Surrogate-model predictions for materials that may not exist:

ML-r2SCAN gives Pd7TiH16 [Fm-3m, no. 225] a universal anisotropic index of 0.58.

ML-r2SCAN predicts that Sr2Ni3AuAs4 [P-4m2] has a universal anisotropic index of 0.119.

ML-r2SCAN predicts that LaZr5Ge2 [Immm, no. 71] has a universal anisotropic index of 0.68.

ML-r2SCAN gives Rb2Cr2NiO7 [P-1] a universal anisotropic index of 1.13.

ML-r2SCAN gives Ag3Au4Co [I4/mmm, no. 139] a universal anisotropic index of 1.39.

ML-r2SCAN+rVV10 predicts that C12H18N2S4 [P2_1/c, no. 14] has a universal anisotropic index of 1.84.

ML-r2SCAN predicts that YTiMoN3 [Immm, no. 71] has a universal anisotropic index of 0.182.

ML-r2SCAN gives Ba3Zn5Al2O11 [F-43m, no. 216] a universal anisotropic index of 0.125.

ML-r2SCAN predicts that La4AsS3 [I4/mmm, no. 139] has a universal anisotropic index of 1.82.

ML-r2SCAN gives SnGaC3 [Pnma] a universal anisotropic index of 3.7.

ML-r2SCAN+U predicts that AgMn3(BO3)4 [R32, no. 155] has a universal anisotropic index of 1.16.

ML-r2SCAN predicts that Sc3Ir7As4 [C2/m, no. 12] has a universal anisotropic index of 0.193.

ML-r2SCAN gives CaTiW2C3 [Cm, no. 8] a universal anisotropic index of 0.53.

ML-r2SCAN gives Gd2Hf12CuGe4Au [R-3m, no. 166] a universal anisotropic index of 0.29.

ML-r2SCAN gives Mg10Zn18Sn5Ge12 [Imm2] a universal anisotropic index of 0.257.

ML-r2SCAN+U gives CuSiPdO4 [Imma, no. 74] a universal anisotropic index of 1.17.

ML-r2SCAN predicts that Ta7Nb5 [Cmmm, no. 65] has a universal anisotropic index of 0.119.

ML-r2SCAN gives SrAu2ZnGa [I-4m2, no. 119] a universal anisotropic index of 1.62.

ML-r2SCAN predicts that PdAl4Ge [I41/amd] has a universal anisotropic index of 0.96.

ML-r2SCAN predicts that ScZrW2C3 [Cm, no. 8] has a universal anisotropic index of 0.33.

ML-r2SCAN gives Ca3Zn2O4Cl2 [I4/mmm, no. 139] a universal anisotropic index of 2.05.

ML-r2SCAN predicts that In2CuGe [P21/m] has a universal anisotropic index of 1.65.

ML-r2SCAN gives BaLaMg2Tl2Sn2 [P-3m1, no. 164] a universal anisotropic index of 0.67.

ML-r2SCAN gives TiFeSb2 [P-3m1] a universal anisotropic index of 0.88.